Rough figures, taken from calculations and perturbed at random

With approximate HSE06, we obtain for the C_Si substitutional defect in the first coordination shell of an extra N atom between lattice sites in 4H-SiC (remark: C_Si–N_i(0) can rearrange into a lower defect; C_Si–N_i can rearrange into a lower defect; N_i can rearrange into a lower defect) a charge-conserving binding energy for C_Si(0) + N_i(0) → C_Si–N_i(0) of 1.93 eV.
With approximate HSE06, we obtain for a nearest-neighbor pair of yttrium in place of one hafnium atom and a fluorine atom occupying an oxygen site in o-HfO2 (space group Pca21) a binding energy (positive if they attract) (Fermi level at the conduction band's bottom) of 0.14 eV.
With approximate HSE06, we obtain for La on Zr's site next to Ta on Zr's site in monoclinic ZrO2 a fixed-charge binding energy (q = -1) of 0.48 eV.
Calculations on substitutional O on the N site with C at a site normally held by N as its nearest neighbour in wurtzite GaN (space group P63mc) with approximate HSE06 yield a binding energy at E_F = mid-gap of 0.14 eV.
Calculations on C on the O site paired with an extra, interstitial Li atom in beta-Ga2O3 (space group C2/m) with approximate HSE06 (remark: C_O–Li_i(+5) may not be converged; the host may rearrange around C_O–Li_i(+5)) yield a defect-pair binding energy for C_O(+4) + Li_i(+1) → C_O–Li_i(+5) of -1.41 eV.
With approximate HSE06, we obtain for Zn replacing a Si atom next to interstitial Si in Si-I (remark: Zn_Si–Si_i(0) has rearranged away from the named sites) a binding energy in the neutral charge state of 3.76 eV.
Calculations on the nearest-neighbour configuration of a single O interstitial and interstitial O in alpha-Al2O3 with approximate HSE06 (remark: O_i–O_i(-4) may not be converged) yield a pair binding energy at total charge -4 of -0.31 eV.
With approximate HSE06, we obtain for the 1NN complex of Ge on the La sublattice with Hf substituting for La in A-type La2O3 (remark: the host may rearrange around Ge_La–Hf_La(0); a level of Hf_La(0) may be missing) a binding energy, neutral complex from neutral partners of 2.84 eV.
With approximate HSE06, we obtain for one C atom in place of a host O atom paired with an interstitial H atom at nearest-neighbour distance in HfZrO4 (space group Pc) (an ordered alloy) a binding energy (attraction positive) for C_O(-2) + H_i(-1) → C_O–H_i(-3) of -0.04 eV.
Calculations on Zr on Si's site next to a vacancy of Si in α-quartz SiO2 with approximate HSE06 (remark: Zr_Si–v_Si can rearrange into a lower defect) yield a binding energy at E_F = mid-gap of 3.93 eV.
Calculations on a complex of boron replacing an aluminum atom and magnesium in place of one aluminum atom in wurtzite AlN (space group P63mc) with approximate HSE06 yield a binding energy for B_Al(+1) + Mg_Al(0) → B_Al–Mg_Al(+1) of 0.61 eV.